Estimates from a network trained on simulations for materials that may not exist:

formula; symmetry; theory; result
Sr2LuRuO6; P21/c; ML-DFT (r2SCAN); average volume per atom 13.3 Å3/atom
Mg2Fe3GaS8; C2/m; ML-DFT (r2SCAN); cohesive energy of the solid 3.94 eV/atom
P-3m1 ZrS2(0001) on Pm-3m RuAl(100), fit 3; -; ML-r2SCAN+rVV10; shortest nearest-neighbour distance across the interface 2.25 Å
AgPd4Se8; F-43m; ML-DFT (r2SCAN); K/G 3.67
Sr5Al2Ge; I4/mcm; ML-DFT (r2SCAN); longitudinal acoustic velocity 3.74 km s⁻¹
Ti9GaMg2; P4/mmm; ML-DFT (r2SCAN); cohesive energy of the solid 4.09 eV/atom
Pt2PdIn; P4/mmm; ML-DFT (r2SCAN); interband part of Im ε(ω) at a photon energy of 1 eV 29.2
Tl3LaSb2O6; P-3m1; ML-r2SCAN shifted to the HSE06 gap; V-number 11.6